Machine-learning estimates, not calculations

{"formula": "film of LaCu₂(0001) on Ti₃Se₄(112̄0)", "xc": "surrogate r2SCAN+rVV10", "ideal work of separation [J m⁻²]": 1.4}
{"formula": "film of ThN(100) on CoPt(001)", "xc": "surrogate r2SCAN+rVV10", "ideal work of separation [J m⁻²]": 3.3}
{"formula": "film of PdCoO₂(011̄2) on Al(110)", "xc": "surrogate r2SCAN+rVV10", "ideal work of separation [J m⁻²]": 2.7}
{"formula": "film of tetragonal ZrO₂(001) on Lu₂WO₆(101)", "xc": "surrogate r2SCAN+rVV10", "ideal work of separation [J m⁻²]": 3}
{"formula": "film of NdMg₂(111) on PdCu₃(111)", "xc": "surrogate r2SCAN+rVV10", "ideal work of separation [J m⁻²]": 2.7}
{"formula": "P63/mmc Ti3AlC2(0001) on Pm-3m LaB6(111)", "xc": "surrogate r2SCAN+rVV10", "ideal work of separation [J m⁻²]": 3.8}
{"formula": "film of BaSnO₃(100) on AgLaOS(102)", "xc": "surrogate r2SCAN+rVV10", "ideal work of separation [J m⁻²]": 1.6}
{"formula": "film of ScRh₃(111) on MgAg(100)", "xc": "surrogate r2SCAN+rVV10", "ideal work of separation [J m⁻²]": 2.8}